1. AlGe4 [No. 25], neutral missing Ge atom, Ge-rich: ML-r²SCAN formation enthalpy 1.7 eV
2. Sr14Al5Si12SnPd6 [P-6m2], (10-12) surface: an ML model of the study of adsorption in HSE06 (starting from r²SCAN's structures) HSE06 adsorption energy of H -0.6 eV
3. Mg3Na4H10 [No. 139]: ML-r²SCAN conduction-band effective mass 0.6 mₑ
4. amorphous Al63Zr21Si16 oxide: ML-r²SCAN (remark: a learned potential made the glass) static dielectric constant 10
5. LiLaHfS4 [Imma]: ML-r²SCAN (remark: without LO-TO splitting) highest Γ-point phonon frequency 363 cm^-1
6. amorphous Cu60Li32B8 oxide: ML-r²SCAN+rVV10 (remark: a learned potential made the glass) Young's modulus (Y) 68 GPa
7. Li2CuMgF6 [P1]: ML-r²SCAN estimated E_gap 1.3 eV
8. IB18O18(O3) [Pm]: ML-r²SCAN+rVV10 formation energy per atom -2.3 eV atom⁻¹
9. amorphous Al2O3-SiO2-Ta2O5 (40 mol% SiO2 and 12 mol% Ta2O5, balance Al2O3): ML-r²SCAN (remark: a learned potential made the glass) estimated band gap E_g including band-tail states 4.0 eV
10. V2As2O7 [No. 109]: ML-r²SCAN+U conduction-band effective mass 6 mₑ
11. In2La2Ca [No. 127]: ML-r²SCAN unscreened plasma frequency 2.3 eV
12. BaGeS2O8 [No. 166]: ML-r²SCAN hole effective mass 2.3 mₑ
13. RhTi on amorphous HfO2: ML-r²SCAN (remark: a learned potential made the glass) unrelaxed W_ad 3.1 J m-2
14. body-centered cubic Mo, isolated Pd solute atom: ML-r²SCAN solution energy relative to the elemental solute 1.0 eV
15. Ta3DySe6 [No. 182], temperature: 300: ML-r²SCAN isotopically pure average lattice thermal conductivity at room temperature (r2SCAN, BTE) 7 W/m·K
16. Cr3Ta deposited on amorphous HfO2: ML-r²SCAN (remark: a learned potential made the glass; this method failed a lab check) EWF 3.9 eV
17. Ba3B2As4F24 [Fm-3], Te on F's site, in the growth that favours it most: ML-r²SCAN with HSE06 band edges (remark: further charges may be stable) formation energy (E_F = E_g/2) 2.5 eV
18. RuFeBaGe2 [No. 148]: ML-r²SCAN estimated E_gap 0.0 eV
19. Al(111)–rock salt-type ZrN(110) interface: ML-r²SCAN+rVV10 (remark: this method failed a lab check) work of separation (WoS) 2.7 J m-2
20. CoMn3HfO6 [No. 15], (010)-oriented surface: ML-r²SCAN+U γ_surf 1.0 J m-2
21. TiFeRuSi [F-43m]: ML-HSE ion-clamped dielectric constant 21
22. SnHf3O8 [No. 71], at 300 K: ML-r²SCAN lattice thermal conductivity without isotope scattering 20 W/m·K
23. WPaMg2O6 [No. 146], at 300 K: ML-r²SCAN+U lattice thermal conductivity without isotope scattering 6 W/m·K
24. MoMg3O6 [No. 148]: ML-r²SCAN+U static ε_r 25
25. amorphous As40Se60: an ML model of a learned potential mass density 4.2 g cm⁻³
26. monoclinic Ga2O3(100) with a Cu3NbS4(110) overlayer: ML-r²SCAN+rVV10 with HSE06 band edges VBO (Cu3NbS4 relative to Ga2O3) 2.7 eV
27. MnCo4Pt3 [R-3m]: ML-r²SCAN shear modulus μ 86 GPa
28. Cd2ZnMg3Te6 [No. 6]: ML-r²SCAN+rVV10 (remark: without LO-TO splitting) highest Γ-point phonon frequency 271 cm^-1
29. Zr6CoCl15 [No. 229]: ML-r²SCANh formation energy per atom -2.1 eV atom⁻¹
30. LaGeSi [Cmcm], (021) surface: ML-r²SCAN E_vac − E_F 3.9 eV
31. InMgCa [No. 62]: ML-r²SCAN estimated E_gap 0.0 eV
32. Zn5Ir2Sr [No. 71], (100)-oriented surface: an ML model of the study of adsorption in HSE06 (starting from r²SCAN's structures) HSE06 adsorption energy of CO -1.8 eV